Rough figures, taken from calculations and perturbed at random

tetragonal tin dioxide in P4₂/mnm, Ruᵢ migration, rutile, 2+ charge state; approximate r²SCAN (remark: At the highest saddle the closed shell isn't the lowest electronic state; If the spin changes on the way, to 2 unpaired electrons, the barrier in r2SCAN could be as low as 1.88 eV); 3D migration barrier: 2.95 eV
w-aluminum nitride, pair made of H at an interstitial site and H at an interstitial site; approximate HSE; E_bind ((Hᵢ–Hᵢ)²⁻ from Hᵢ⁻ + Hᵢ⁻, positive = bound): -0.32 eV
alpha-alumina, pair made of Al-site La and Al-site Zn; approximate HSE; E_bind ((La(Al)–Zn(Al))⁻ from La(Al)⁰ + Zn(Al)⁻, positive = bound): -0.05 eV
GaAs in F-43m, P migration by the vacancy mechanism, zinc-blende, on As's site, paired with a vacancy of As, charge +1; approximate HSE; 3D migration barrier: 2.54 eV